Surrogate-model predictions

crystal  theory  remark  interfacial work of separation [J m-2]
R$\bar{3}$m Sr$_2$NI(10$\bar{1}$4) on P6$_3$/mmc BaAgP(0001)  ML-estimated r²SCAN+rVV10  -  0.48
Fm-3m HfN(100) on R-3m CaUO4(01-12)  ML-estimated r²SCAN+rVV10  this method failed a lab check: work of separation  2.87
film of rhombohedral Ga2O3(01-12) on cubic Cs2PtCl6(100)  ML-estimated r²SCAN+rVV10  -  0.26
Pm$\bar{3}$m ScAl$_3$(100) on Fm$\bar{3}$m KCl(100)  ML-estimated r²SCAN+rVV10  this method failed a lab check: work of separation  0.24
P$\bar{6}$2m NaO(0001) on R$\bar{3}$m Cs$_2$O(0001)  ML-estimated r²SCAN+rVV10  -  0.18
Fm$\bar{3}$m MnS(100) on I4/mmm Ca$_4$As$_2$O(001)  ML-estimated r²SCAN+rVV10  -  0.71
Fm-3m ThN(100) on Cmmm Nb5B6(010)  ML-estimated r²SCAN+rVV10  -  2.49
Li(110)/CeO$_2$(110)  ML-estimated r²SCAN+rVV10  this method failed a lab check: a work of adhesion's change between two substrates  2.32